Neural-network predictions

ML-r2SCAN gives UCr$_{4}$AgBiO$_{17}$ (space group Pm) (temperature: 300) a mean lattice thermal conductivity with one isotope of each element at 300 K by the Boltzmann equation in r2SCAN of 0.7 W/(m K). ML-r2SCAN gives silver zinc tin sulfide (Ag$_{2}$ZnSnS$_{4}$) (space group Pna2$_{1}$) (temperature: 300) a mean lattice thermal conductivity with one isotope of each element at 300 K by the Boltzmann equation in r2SCAN of 0.7 W/(m K). ML-r2SCAN gives the cesium uranium osmium oxide Cs$_{2}$U$_{3}$OsO$_{12}$ (space group R-3m) (at T = 300 K) an isotopically pure lattice thermal conductivity of 2.1 W/(m K). ML-r2SCAN+rVV10 gives the mercury zinc sulfide Hg$_{4}$ZnS$_{5}$ (space group R3m) a mean lattice thermal conductivity with one isotope of each element at 300 K by the Boltzmann equation in r2SCAN of 0.6 W/(m K). ML-r2SCAN gives Ca$_{2}$Ge$_{3}$Te$_{8}$ (space group C2/m) (temperature: 300) a mean lattice thermal conductivity with one isotope of each element at 300 K by the Boltzmann equation in r2SCAN of 0.7 W/(m K). ML-r2SCAN+rVV10 predicts that Gd$_{2}$H$_{4}$S (space group R-3m) has a mean lattice thermal conductivity with one isotope of each element at 300 K by the Boltzmann equation in r2SCAN of 15 W/(m K). ML-r2SCAN+rVV10 gives Zr$_{4}$Sc$_{2}$AlSn$_{2}$Bi$_{3}$Pt$_{6}$ (space group P-1) (at T = 300 K) an isotopically pure lattice thermal conductivity of 6 W/(m K). ML-r2SCAN predicts that RaLa$_{2}$P$_{2}$O$_{9}$ (space group P4/mbm) (temperature: 300) has a mean lattice thermal conductivity with one isotope of each element at 300 K by the Boltzmann equation in r2SCAN of 2.7 W/(m K). ML-r2SCAN+rVV10 gives BaAgLuSnSe$_{4}$ (space group C2) (at T = 300 K) an isotopically pure lattice thermal conductivity of 0.6 W/(m K). ML-r2SCAN predicts that orthorhombic PbEr2S4 (space group Pnma) (at 300 K) has an isotopically pure lattice thermal conductivity of 0.8 W/(m K). ML-r2SCAN+U gives Cs$_{3}$TaCr$_{4}$Mo$_{4}$O$_{20}$ (space group P1) (at T = 300 K) an isotopically pure lattice thermal conductivity of 3.2 W/(m K). ML-r2SCAN+rVV10 predicts that SnSeS (space group R-3m) has a mean lattice thermal conductivity with one isotope of each element at 300 K by the Boltzmann equation in r2SCAN of 8 W/(m K). ML-r2SCAN+rVV10 predicts that Pb$_{6}$Bi$_{2}$Se$_{2}$S$_{7}$ (space group R-3m) (temperature: 300) has a mean lattice thermal conductivity with one isotope of each element at 300 K by the Boltzmann equation in r2SCAN of 1.0 W/(m K). ML-r2SCAN+rVV10 gives CdAl$_{4}$Sb$_{4}$Se (space group Cm) (temperature: 300) a mean lattice thermal conductivity with one isotope of each element at 300 K by the Boltzmann equation in r2SCAN of 9 W/(m K). ML-r2SCAN+U gives the aluminum tin vanadium oxide AlSnVO$_{6}$ (space group P4$_{2}$nm) (at T = 300 K) an isotopically pure lattice thermal conductivity of 8 W/(m K). ML-r2SCAN+U predicts that orthorhombic perovskite neodymium indate (at T = 300 K) has an isotopically pure lattice thermal conductivity of 4 W/(m K). ML-r2SCAN+rVV10 gives the magnesium zinc sulfide Mg$_{2}$ZnS$_{3}$ (space group Cmc2$_{1}$) (temperature: 300) a mean lattice thermal conductivity with one isotope of each element at 300 K by the Boltzmann equation in r2SCAN of 15 W/(m K). ML-r2SCAN predicts that the cadmium erbium ruthenium oxide Cd$_{2}$ErRuO$_{6}$ (space group P2$_{1}$/c) (at T = 300 K) has an isotopically pure lattice thermal conductivity of 2.6 W/(m K). ML-r2SCAN predicts that the calcium nickel molybdenum oxide Ca$_{7}$NiMo$_{8}$O$_{32}$ (space group P1) (temperature: 300) has a mean lattice thermal conductivity with one isotope of each element at 300 K by the Boltzmann equation in r2SCAN of 1.9 W/(m K). ML-r2SCAN predicts that LiAl$_{3}$GeSb$_{2}$ (space group P3m1) (temperature: 300) has a mean lattice thermal conductivity with one isotope of each element at 300 K by the Boltzmann equation in r2SCAN of 8 W/(m K). ML-r2SCAN predicts that the beryllium zinc sulfide BeZn$_{4}$S$_{5}$ (space group P3m1) has a mean lattice thermal conductivity with one isotope of each element at 300 K by the Boltzmann equation in r2SCAN of 21 W/(m K). ML-r2SCAN+rVV10 predicts that the rubidium silver phosphide Rb$_{3}$Ag$_{3}$P$_{2}$ (space group R-3m) (at T = 300 K) has an isotopically pure lattice thermal conductivity of 0.8 W/(m K). ML-r2SCAN+rVV10 gives Rb2Te (space group Pnma) (temperature: 300) a mean lattice thermal conductivity with one isotope of each element at 300 K by the Boltzmann equation in r2SCAN of 0.4 W/(m K). ML-r2SCAN gives Rb3Y4Cu6O4I13 (space group Pmma) (at 300 K) an isotopically pure lattice thermal conductivity of 0.4 W/(m K). ML-r2SCAN gives EuPO4 (space group P-1) a mean lattice thermal conductivity with one isotope of each element at 300 K by the Boltzmann equation in r2SCAN of 3.0 W/(m K). ML-r2SCAN predicts that Li$_{4}$Nb$_{2}$InBi$_{3}$O$_{14}$ (space group R3m) (at T = 300 K) has an isotopically pure lattice thermal conductivity of 2.0 W/(m K). ML-r2SCAN gives lithium astatide (LiAt) (space group Fm-3m) (at T = 300 K) an isotopically pure lattice thermal conductivity of 1.5 W/(m K). ML-r2SCAN+U gives Ba$_{7}$Cr$_{2}$Ni$_{14}$WO$_{34}$ (space group P2$_{1}$/m) (at T = 300 K) an isotopically pure lattice thermal conductivity of 2.8 W/(m K). ML-r2SCAN+U gives the magnesium iron vanadium oxide Mg$_{2}$FeVO$_{6}$ (space group P2$_{1}$/c) (at T = 300 K) an isotopically pure lattice thermal conductivity of 4 W/(m K). ML-r2SCAN predicts that CaBiO$_{2}$I (space group P2$_{1}$/m) (at T = 300 K) has an isotopically pure lattice thermal conductivity of 2.4 W/(m K). ML-r2SCAN predicts that the copper molybdenum oxide Cu$_{2}$MoO$_{4}$ (space group P-1) (at T = 300 K) has an isotopically pure lattice thermal conductivity of 1.1 W/(m K). ML-r2SCAN gives C8H7IO2Ru (space group P-1) a mean lattice thermal conductivity with one isotope of each element at 300 K by the Boltzmann equation in r2SCAN of 1.5 W/(m K).